| Compound | Symmetry | Theory | ρ × λ (worst axis) [×10⁻¹⁶ Ω m²] |
|---|---|---|---|
| rhombohedral Y4HgSe2S | R3m, No. 160 | ML-r2SCAN | 43.0 |